Estimated by a model fitted to DFT

We ran ML-predicted r2SCAN+rVV10 on GaSe (0001) (P6₃/mmc) covered by V₃Ge (111) (remark: this method failed a lab check: work of separation) and found that its work per unit area to separate the interface into two free surfaces is 1.9 J m-2.

When BiNbO₄ (010) covered by Pd₂Si (112̄1) is calculated with ML-predicted r2SCAN+rVV10 (remark: this method failed a lab check: work of separation), the work per unit area to separate the interface into two free surfaces is 0.9 J m-2.

We ran ML-predicted r2SCAN+rVV10 on Zn (0001) in contact with 4H-type SiC (112̄0) (remark: this method failed its lab check) and found that its reversible work per unit area to separate the interface into two free surfaces is 1.7 J m-2.

When Pr₂O₂Te (103) covered by hexagonal Co (0001) is calculated with ML-predicted r2SCAN+rVV10 (remark: this method failed a lab check: work of separation), the work per unit area to separate the interface into two free surfaces is 1.7 J m-2.

When InSe (0001) (P6₃/mmc) covered by RbBr (100) is calculated with ML-predicted r2SCAN+rVV10, the work per unit area to separate the interface into two free surfaces is 0.2 J m-2.

We ran ML-predicted r2SCAN+rVV10 on MgB₉N (0001) covered by Li₂O (111) and found that its work per unit area to separate the interface into two free surfaces is 0.8 J m-2.

When VTc (110) covered by Co₂MnSn (100) is calculated with ML-predicted r2SCAN+rVV10, the work per unit area to separate the interface into two free surfaces is 4.8 J m-2.

We ran ML-predicted r2SCAN+rVV10 on I4/mmm Ba3In2O6(001) on P42/mnm CoF2(100) and found that its work per unit area to separate the interface into two free surfaces is 0.7 J m-2.

We ran ML-predicted r2SCAN+rVV10 on P6/mmm HfB2(0001) on P63mc CdSe(0001)B (remark: this method failed a lab check: work of separation) and found that its work per unit area to separate the interface into two free surfaces is 3.1 J m-2.